Approximate values from a learned model for possibly hypothetical materials:

[an ML model of a dielectric-dependent hybrid + spin-orbit coupling] Ba0.5Pb0.5Hf0.75Ti0.25O3/SrHf0.25Sn0.75O3 on Ba0.5Sr0.5HfO3(001) (remark: this method failed a lab check): electron barrier from the first layer into the second = 0.27 eV
[an ML model of a dielectric-dependent hybrid + spin-orbit coupling] LaScO3/CaHf0.5Ti0.5O3 on Na0.5Ag0.5NbO3(001) (remark: this method failed a lab check): electron barrier from the first layer into the second = -1.65 eV
[an ML model of a dielectric-dependent hybrid + spin-orbit coupling] Ba0.5Ca0.5Hf0.25Ti0.75O3/SrZr0.5Sn0.5O3 heterojunction grown on SrTiO3(001) (remark: this method failed a lab check): electron barrier from the first layer into the second = 2.64 eV
[an ML model of a dielectric-dependent hybrid + spin-orbit coupling] CaSnO3/Sr0.5Ca0.5HfO3 heterojunction grown on BiScO3(001) (remark: this method failed a lab check): electron barrier from the first layer into the second = 2.02 eV
[an ML model of a dielectric-dependent hybrid + spin-orbit coupling] AgNbO3/YSc0.5In0.5O3 on KTaO3(001) (remark: this method failed a lab check): electron barrier from the first layer into the second = 3.26 eV
[an ML model of a dielectric-dependent hybrid + spin-orbit coupling] Ca0.5Pb0.5Zr0.75Sn0.25O3/PbZrO3 heterojunction grown on Ba0.5Pb0.5Hf0.25Sn0.75O3(001) (remark: this method failed a lab check): electron barrier from the first layer into the second = -1.05 eV
[an ML model of a dielectric-dependent hybrid + spin-orbit coupling] β-Al0.5In0.5GaO3/β-Al1.25Ga0.75O3 heterojunction grown on β-AlGaO3(−201) (remark: this method failed a lab check): electron barrier from the first layer into the second = 1.11 eV
[an ML model of a dielectric-dependent hybrid + spin-orbit coupling] SrZr0.75Sn0.25O3/CaTi0.75Ge0.25O3 on Sr0.5Pb0.5HfO3(001) (remark: this method failed a lab check): electron barrier from the first layer into the second = -2.03 eV